{"compound": "ML WSe2 covered by a-LaNbO4", "method": "ML-r²SCAN with hybrid band edges", "remark": "a learned potential made the glass; this method failed a lab check", "barrier height for electrons going from the semiconductor to the insulator [eV]": 1.40}
{"compound": "BiPtSbO6", "space_group": "P312", "system": "at 300 K", "method": "ML-r²SCAN", "monoisotopic lattice thermal conductivity [W/(m K)]": 7.7}
{"compound": "amorphous silicon zirconium titanium oxynitride (Si0.95Zr0.04Ti0.01O0.478N1.015)", "method": "ML-r²SCAN", "remark": "a learned potential made the glass", "low-frequency dielectric constant": 7.8}
{"compound": "AgZn2InS4", "space_group": "I-4", "system": "(110) facet", "method": "ML-r²SCAN", "surface energy per unit area [J/m2]": 0.55}
{"compound": "CsThSe2F", "space_group": "P21/m", "system": "Cs vacancy hopping, ion charge: 1, path: the easiest", "method": "ML-HSE06 on a learned potential's paths", "migration barrier Em [eV]": 0.63}
{"compound": "Mn3Cd9P4I8", "space_group": "P-3m1", "method": "ML-HSE", "estimated band gap Eg [eV]": 1.48}
{"compound": "NaBiS2", "space_group": "R-3m", "system": "neutral S vacancy, S-rich", "method": "ML-r²SCAN+rVV10", "ΔEf [eV]": 2.41}
{"compound": "Ra2BiFeS5", "space_group": "Pnma", "method": "ML-r²SCAN+rVV10", "estimated band gap Eg [eV]": 1.46}
{"compound": "TlBiS2(0001) [R-3m]/AlP(111)A [F-43m] junction, coincidence cell 2", "method": "ML-r²SCAN+rVV10 with HSE06 band edges", "barrier height for holes going from the film to the substrate [eV]": 0.40}
{"compound": "Sc8TiPt3Rh", "space_group": "Cmmm", "method": "ML-r²SCAN", "ΔEf [eV/atom]": -0.79}
{"compound": "Sr2AuCo", "space_group": "P63/mmc", "method": "ML-r²SCAN+rVV10", "elastic shear modulus [GPa]": 12.3}
{"compound": "Nb3Ga on diamond(111)", "method": "ML-r²SCAN with HSE06 band edges", "remark": "this method failed a lab check", "n-type SBH [eV]": 3.99}